Learned estimates of DFT results for materials that may not exist (not simulated directly).

crystal; space group; case; method; result
BaCo2Si2O8; R-3; -; ML-r2SCAN+U shifted to the HSE06 gap; birefringence at long wavelengths 0.049
Sr2Ga2Se5; Cmm2, no. 35; -; ML-HSE06+D3; density 5.00 g/cm³
MgZnSi2N4; Pca21, no. 29; calculated at 300 K; ML-r²SCAN; lattice thermal conductivity 44 W/(m K)
Sr3Al; Pm-3m; -; ML-r²SCAN; permittivity at 633 nm (ε2) 9.0
CsPtSeS2; P-1, no. 2; -; ML-r2SCAN+rVV10; hole density of states mass 4.5 m_e
Sr3Pd2Tl3; P-62m, no. 189; -; ML-r2SCAN+rVV10; volume 27.9 Å³ per atom
MoInSi; P312, no. 149; -; ML-r2SCAN+rVV10; cohesive energy 4.63 eV/atom
Ti4MnNi2C7N13; P4/mmm, no. 123; -; ML-r²SCAN; spin polarisation of current -49 %
InCo2Ni7Ge; Cmmm, no. 65; -; ML-r²SCAN; elastic constant (C66) 103.6 GPa
VCo4Pt; P6/mmm, no. 191; -; ML-r²SCAN; mean sound speed 3.26 km/s
Ba3TlN; Pm-3m, no. 221; -; ML-r²SCAN; volume 34.8 Å³ per atom
LaAl3Cu3; R-3; -; ML-r²SCAN; estimated band gap with spin-orbit coupling 0.01 eV
Lu2Si6Se10S5; P-421m, no. 113; -; ML-r2SCAN+rVV10 and r2SCAN; strongest infrared line's intensity 1596 km/mol
Li4Ta2NbO9; P21/c, no. 14; -; ML-r2SCAN + SOC; valence spin splitting coefficient α 0.0000 eV Å
MnSnSiO6(100) slab; P42nm, no. 102; from the bulk band edges; ML-HSE06; electron affinity 6.33 eV
CuSrO2; C2/m, no. 12; -; ML-r²SCAN; lead of parallel spins over the best other order -19 meV per magnetic atom